Estimates, from a fitted model

Columns: ML-estimated lattice constant a [nm]; ML-estimated modulus of rigidity [GPa]; ML-estimated Debye temperature [K]; ML-estimated enthalpy of formation [eV/at.]
Ga₀.₉In₀.₁CuS₂ (I4̄2d) | 0.538, 35.2, 340, -0.73
Mn3AgN0.9As0.1 (Pm-3m) | 0.405, 77, 380, -0.22
ZrFe₁.₁₆Co₀.₈₄ (Fd3̄m) | 0.69, 69, 405, -0.32
Co₁₂GeOs₃ (P4/mmm) | 0.373, 99, 407, -0.01
NdCu₁.₂In₀.₈ (P6₃/mmc) | 0.66, 27.8, 225, -0.40
La(TiAl2)4 (I4/mmm) | 0.73, 73, 524, -0.45
Ti₉Fe₂Si₈Rh₁₈ (P4/mbm) | 0.74, 94, 400, -0.9
Lu₄Si₃S₆O₆ (R3̄) | 1.02, 42.6, 330, -2.6
MnNiO₈V₄ (Fd3̄m) | 0.88, 55, 496, -2.3
Ca₂.₁₉Er₁.₈₁Bi₃ (I4̄3d) | 0.88, 27.7, 185, -1.0
Cd2Sn (Fm-3m) | 0.70, 15.7, 173, -0.01
Ir3Pb2Te2 (R-3m) | 0.63, 35.9, 168, -0.13
Nd3Mg22 (I41/amd) | 0.98, 24.6, 348, -0.08
GeTmZr (P4/nmm) | 0.405, 51, 291, -0.8
TiCoSb₀.₉Sn₀.₁ (F4̄3m) | 0.602, 75, 409, -0.63
Li₃CoI₆O₁₂ (R3̄) | 0.95, 20.4, 240, -0.9